Sr3Ga4O9 in P-1, C_i; an ML model of the study of a defect (r²SCAN, against HSE06's band edges, with one trapped carrier's self-interaction removed) (remark: further charges may be stable); mid-gap defect formation energy in the most favourable chemical-potential limit: 2.2 eV
MnIn2I4 in I-42m, (001)-oriented surface, from the bulk band edges; ML-hybrid DFT (HSE06); ionization potential: 5.6 eV
TiSn3SeS3O4 in P213; ML-DFT (r2SCAN); rigidity modulus: 30 GPa
Zr3Sn2Se8 in C2/m, H_i; ML-hybrid DFT (HSE06) (remark: further charges may be stable); (0/+) CTL above the VBM: 0.9 eV
POF3 in P21/c, (31-2)-oriented surface; ML-r²SCAN+rVV10; γ_surf: 0.1 J/m²
monolayer h-BN on 1T-TaS2; ML-r²SCAN+rVV10; unrelaxed work of adhesion: 0.3 J/m²
Hf2(CN2)N2 in P-3m1, Si_N; an ML model of the study of a defect (r²SCAN, against HSE06's band edges) (remark: further charges may be stable); mid-gap defect formation energy in the most favourable chemical-potential limit: 7.7 eV
Cs5SiP3 in Pc, (11-1)-oriented surface; ML-r²SCAN+rVV10; ionization potential: 1.6 eV